tetragonal FePbSi4O10 [P4/ncc, no. 130] by ML-r2SCAN+U and HSE06 => ionic permittivity 6
Fe3OF7 [Cc] by ML-r2SCAN+U and HSE06 => ionic permittivity 6
hexagonal Rb2Se2 [P6_3/mmc, no. 194] by ML-r2SCAN and r2SCAN+rVV10 => ionic permittivity 2.1
Cs2Cd3S4 [Ibam] by ML-r2SCAN and r2SCAN+rVV10 => ionic permittivity 5
orthorhombic Be3SiAs2Te2 [Cmm2, no. 35] by ML-DFT-r2SCAN => ionic permittivity 1.0
tetragonal Hg3SrTe4 [I-42m, no. 121] by ML-r2SCAN and r2SCAN+rVV10 => ionic permittivity 9
rhombohedral CaBa2Ge6O6N6 [R-3, no. 148] by ML-DFT-r2SCAN => ionic permittivity 8
tetragonal BeBaB2O5 [P4_2/mbc, no. 135] by ML-DFT-r2SCAN => ionic permittivity 5
monoclinic Au2SiSe3 [P2_1/c, no. 14] by ML-DFT-r2SCAN => ionic permittivity 1.6
rhombohedral Ni2BiYO6 [R3, no. 146] by ML-r2SCAN+U and HSE06 => ionic permittivity 8
monoclinic Al2Si2S7 [C2/c, no. 15] by ML-DFT-r2SCAN => ionic permittivity 2.5
CsK3Pb4I12 [P-1] by ML-r2SCAN and r2SCAN+rVV10 => ionic permittivity 11
orthorhombic Tl2Ge5S8 [Immm, no. 71] by ML-r2SCAN and r2SCAN+rVV10 => ionic permittivity 21
tetragonal TiCrPdO6 [P4_2nm, no. 102] by ML-r2SCAN+U and HSE06 => ionic permittivity 69
rhombohedral RuAuF6 [R-3, no. 148] by ML-r2SCAN and HSE06 => ionic permittivity 3.4
tetragonal AuBa4KS4 [I4/mmm, no. 139] by ML-DFT-r2SCAN => ionic permittivity 8